* Ga2InY3 [P4/mmm]: ML-DFT-r2SCAN Im ε_inter at ħω = 1 eV 35.0
* BiAg3Ba2 [Fmmm]: ML-DFT-r2SCAN Im ε_inter at ħω = 0.5 eV 16.8
* Sn15MnBi16O56 [P-1]: ML-DFT-r2SCAN energy offset of the second conduction band from the first 0.47 eV
* BiLiSe2 [C2/c]: ML-DFT-HSE06 predicted E_g (with SOC) 0.54 eV